{"compound": "AuMg₁₃", "space_group": "Fm-3c, No. 226", "method": "ML-r2SCAN", "ε_2^inter(0.5 eV)": 155}
{"compound": "Sr₃In₂As₂", "space_group": "Immm, No. 71", "method": "ML-r2SCAN", "elastic modulus c12 [GPa]": 23}
{"compound": "TaTiV₂TeSe₃", "space_group": "I-4m2, No. 119", "method": "ML-r2SCAN+D4", "total magnetic moment per atom [Bohr magnetons per atom]": 0.00}
{"compound": "Ca₂Hg₃CdO₆", "space_group": "P-3m1, No. 164", "method": "ML-r2SCAN shifted to the HSE06 gap", "long-wavelength index of refraction": 2.1}
{"compound": "Sc₂Pt₆B", "space_group": "Fm-3m, No. 225", "method": "ML-r2SCAN", "ε_2^inter(2 eV)": 33}
{"compound": "Mo₄VCr", "space_group": "Pmma, No. 51", "method": "ML-r2SCAN", "total magnetic moment per atom [Bohr magnetons per atom]": 0.00}
{"compound": "Ta₂Ni(211) [I4/mcm]/MgSiAs₂(001) [I-42d]", "method": "ML-r2SCAN+rVV10", "shortest film–substrate distance [Å]": 2.3}
{"compound": "RuP₂(010) [Pnnm]/PtO₂(110) [Pnnm]", "method": "ML-r2SCAN+rVV10", "shortest film–substrate distance [Å]": 1.6}
{"compound": "AuScSnSeS₂", "space_group": "Cmcm, No. 63", "system": "(131)-oriented surface, from the bulk band edges", "method": "ML-r2SCAN", "EA [eV]": 4.4}
{"compound": "BaCdPdGeO₆", "space_group": "F-43m, No. 216", "method": "ML-HSE06, of the electrons alone, at long wavelengths", "real part of the refractive index": 2.5}
{"compound": "Sc₂ZrCo₃", "space_group": "P-3m1, No. 164", "method": "ML-r2SCAN", "real part of the relative permittivity at 633 nm": 11}
{"compound": "CoBr₂", "space_group": "Pa-3, No. 205", "system": "300 K", "method": "ML-r2SCAN+U+rVV10", "wavenumber below which vibrational modes carry 90% of the heat current [cm-1]": 111}